| Compound | Space group | Method | Modulus of rigidity [GPa] |
|---|---|---|---|
| Li3Be3As2P | P4/nmm | ML-DFT-r2SCAN | 45.4 |
| Cr2SeO7 | I-4 | ML-DFT-r2SCAN | 39.1 |
| Na2Al2Te3S | C2 | ML-r2SCAN+rVV10 | 9.1 |
| Y6RhS5 | C2/m | ML-r2SCAN+rVV10 | 50 |
| Ca3InO4 | Pm-3m | ML-DFT-r2SCAN | 67 |
| Ta17Se4S3 | Pm | ML-DFT-PBEsol | 56 |
| VRhPtZn | P4mm | ML-DFT-r2SCAN | 92 |
| TiFePt2 | I4/mmm | ML-DFT-r2SCAN | 105 |
| Zr7Al2N7 | P-1 | ML-DFT-r2SCAN | 122 |
| Mg2TiNbO5N | P-1 | ML-DFT-r2SCAN | 84 |
| Rb4AgAuBi2 | P1 | ML-r2SCAN+rVV10 | 6.9 |
| In2Ga2Fe2Ir5Rh5 | P3m1 | ML-DFT-r2SCAN | 93 |
| Ti6C5 | C2/m | ML-r2SCAN+D4 | 177 |
| Sc2Ti6CrSbS14 | P3m1 | ML-DFT-r2SCAN | 34.7 |
| Gd7ScSi6O24 | R3 | ML-DFT-r2SCAN | 56 |
| MgNiCo3O8 | R-3m | ML-r2SCAN+U | 66 |